Surrogate-model predictions

Crystal  Functional  Remark  Interfacial work of separation [J/m^2]
RuAl(100) grown on V3Ge(100)  surrogate r2SCAN+rVV10  -  6.03
NbIr(110) grown on Co2AlSi2(0001)  surrogate r2SCAN+rVV10  -  4.27
V2B3(010) grown on Cu3Au(100)  surrogate r2SCAN+rVV10  -  4.1
I-4 ZnAl2Se4(001) on P21/c Ca3WO6(001)  surrogate r2SCAN+rVV10  -  1.56
Al3Sc(111) on HfN(001) (rock salt structure)  surrogate r2SCAN+rVV10  this method has passed no lab check, and failed one on pairs that react  2.09
Nb3Te(100) grown on GeAsSe(001)  surrogate r2SCAN+rVV10  this method failed a lab check: work of separation  2.35
ZrRh3(111) grown on CuAl2(101)  surrogate r2SCAN+rVV10  -  4.07
LaSe(100) grown on PbS(111)  surrogate r2SCAN+rVV10  this method failed a lab check: work of separation  0.68
LuIr2(100) grown on MnGa(001)  surrogate r2SCAN+rVV10  -  4.2
Sb2Te3(0001) grown on ZnTe(111)B  surrogate r2SCAN+rVV10  -  0.32
Cu3Sn(100) grown on NbB(111)  surrogate r2SCAN+rVV10  -  3.21
LiTl(100) grown on MgIn2S4(100)  surrogate r2SCAN+rVV10  this method failed a lab check: work of separation  1.57